Predictions of a model fitted to DFT for known or invented materials

calcium metasilicate (CaSiO$_{3}$) (P$\bar{1}$), Co on the Ca site by ML-r2SCAN with HSE06 band edges (remark: further charges may be stable) -> transition level above valence band (0/-1) 5.10 eV
Cu2 F2 O4 Ra3 (I4/mmm) by ML-r2SCAN -> bulk modulus 82 GPa
amorphous Y$_{0.54}$Te$_{0.28}$Si$_{0.18}$O$_{1.195}$N$_{0.357}$ by ML-r2SCAN (remark: a learned potential made the glass) -> static dielectric constant 17.4
CuZnTa2O7 (Pc), at 300 K by ML-r2SCAN+U -> isotopically pure lattice thermal conductivity 3.6 W/(m K)
(121)-oriented O3 Sb1 Y1 surface (Pnma) by ML-RPBE -> adsorption energy of H by RPBE 0.52 eV
(001)-oriented Ni3 Sr2 surface (Cmce) by ML-r2SCAN -> surface energy 0.55 J/m²
amorphous Si22Ge14S64 by ML-HSE06 (remark: a learned potential made the glass) -> predicted gap without tail states 3.26 eV
Mn2 Nd3 O14 Sb3 (R$\bar{3}$m), neutral O-site vacancy, O-rich by ML-r2SCAN+U -> formation energy 3.77 eV
Hf1 O9 Sr3 V2 (C2) by ML-r2SCAN+U -> shear modulus 104 GPa
film of NbB on N-terminated diamond(110) by ML-r2SCAN with HSE06 band edges (remark: this method failed a lab check) -> electron barrier 2.66 eV
(100)-oriented Pd1 Ra1 Si1 surface (P2$_{1}$3) by ML-r2SCAN -> work function 2.81 eV
Re$_{3}$Ba deposited on a-ZrO$_{2}$ by ML-r2SCAN (remark: a learned potential made the glass; this method failed a lab check) -> effective work function 3.54 eV
USn (Pm-3m), (110) surface by ML-r2SCAN -> adsorption energy of O by r2SCAN -2.08 eV
Ir(111) on CaTiO3(001) (orthorhombic perovskite structure) by ML-r2SCAN+rVV10 (remark: this method failed a lab check) -> work of separation 1.14 J/m²
Be3 Cd1 S4 (P$\bar{4}$3m), Be vacancy migration, ion charge: 2, path: the easiest by ML-HSE06 on a learned potential's paths -> migration barrier 1.31 eV
amorphous La$_{0.62}$Si$_{0.32}$Y$_{0.06}$O$_{1.048}$N$_{0.408}$ by an ML model of a learned potential -> density 5.33 g/cm³
CsZr2V3TaO13 (P-1) by ML-r2SCANh -> predicted band gap 1.74 eV
Ga4 La3 Mg4 (C2/c) by ML-r2SCAN -> shear modulus 34.0 GPa
HfGa3 on CdZnTe2(001) by ML-r2SCAN -> interface energy 0.77 J/m²
Sc6 Si1 Te2 (Pnma) by ML-r2SCAN -> formation energy -0.87 eV per atom
amorphous Nb0.8Ti0.2O1.46N0.63 on monolayer WSe2 by ML-r2SCAN with hybrid band edges (remark: a learned potential made the glass; this method failed a lab check) -> electron barrier -0.63 eV
In1 S4 Sr2 (P$\bar{1}$) by ML-r2SCAN+rVV10 -> mean electron effective mass 0.80 electron masses
face-centered cubic Au(111) deposited on cubic CaTe(100) by ML-r2SCAN+rVV10 with HSE06 band edges (remark: this method failed a lab check) -> electron barrier 1.01 eV
Ag2 Co1 Sc2 (C2/m) by ML-r2SCAN -> resistivity at 300 K 31.2 μΩ cm